the Ti4Mn2InSn (103) surface (P-4m2, #115) was studied in ML-DFT (r2SCAN), where its surface energy equals 1.6 J/m2.